Estimates, from a fitted model

Columns: ML-estimated enthalpy of formation [eV per atom]; ML-estimated thermal conductivity [W/(m K)]; ML-estimated melting temperature [K]; ML-estimated modulus of rigidity [GPa]; ML-estimated highest phonon frequency [cm⁻¹]
TbYbO3: -3.82 3.38 2629 74 615
Pb2CrSe5: -0.45 0.70 1017 13.3 305
NLi4F: -1.36 4.10 1073 43.3 662
Fe2TbSb2P: -0.62 2.97 1455 56 348
Sc3BiO6: -3.18 2.53 2024 70 724
RbAlH2SiO5: -2.51 1.82 1103 30.6 2432
AuO2: 0.06 18.8 899 37.2 727
LaPr6H3O12: -3.19 1.30 1708 47.9 1421
CsCd2Bi2Br11: -1.02 0.324 716 7.0 196
C2Mn2O4: -1.56 4.37 1278 30.4 1418
Nb7C3: -0.54 28.0 2660 110 647
Gd3AlFe3P3O18: -2.84 3.08 1550 55 1148
Ca2Ga [P6_3/mmc, hexagonal]: -0.39 4.38 1057 16.6 202
NbO3: -2.63 4.03 1620 57 943
K2TaBr6: -1.58 0.53 823 5.3 223
SnS2O6: -1.43 3.17 608 12.1 1124
Sr2AsHO5: -2.43 2.04 1497 34.4 1965
Sm2HgTe4: -1.21 0.72 1397 17.6 172
Hf0.25Ti0.75N0.98: -1.83 45.0 3166 184 619
Cs3N [P6/mmm, hexagonal]: -0.09 0.76 579 3.87 281
ScClO: -3.34 8.3 1757 28.0 604
RuSe1.98O0.02: -0.57 9.9 1723 100 309
EuAgS2: -1.39 1.23 1452 24.4 258
Sc2B: -0.52 24.5 1758 51 516